Rough figures, taken from calculations and perturbed at random

crystal & space group & case & method & remark & result \\
\hline
diamond-cubic Ge & #227 & In_Ge–In_Ge center & approximate hybrid DFT (HSE06) & - & E_bind (neutral pair from neutral constituents, energy released on pairing) 0.07 eV \\
cubic ZnSe & - & Al_Zn–Al_Zn center & approximate hybrid DFT (HSE06) & - & E_bind (Fermi energy at the conduction band edge, energy released on pairing) -0.57 eV \\
Y2O3 & Ia-3 & N migration by the interstitial mechanism, bixbyite, charge -3 & approximate DFT (r2SCAN) & In r2SCAN a form with the displaced host atom further from the guest, or the host further rearranged, lies up to 0.3 eV below the lowest compact form & ΔE_m for 3D migration 1.76 eV \\
4H-SiC & #186 & C_i–Sc_Si center & approximate hybrid DFT (HSE06) & Sc_Si–C_i(+3) can rearrange into a lower defect; Sc_Si–C_i(+3) may not be converged & transition level (3+/+) above E_v 0.55 eV \\
wurtzite AlN & - & O_N–Hf_Al center & approximate hybrid DFT (HSE06) & - & acceptor level (0/-) above E_v 4.26 eV \\
alpha-Al2O3 & R-3c & C on O's site next to Y on Al's site & approximate hybrid DFT (HSE06) & C_O–Y_Al(+4) may not be converged; the host may rearrange around C_O–Y_Al(+4) & transition level (4+/3+) below E_c 6.35 eV \\
cubic BAs & - & H_i–V_B center & approximate hybrid DFT (HSE06) & - & E_bind (Fermi energy at the conduction band edge, energy released on pairing) 1.74 eV \\
ZnTe (zinc telluride) & #216 & V_Zn–V_Zn center & approximate hybrid DFT (HSE06) & v_Zn–v_Zn can rearrange into a lower defect & E_bind ((V_Zn-V_Zn)²⁻ formed from V_Zn⁻ + V_Zn⁻, energy released on pairing) 0.23 eV \\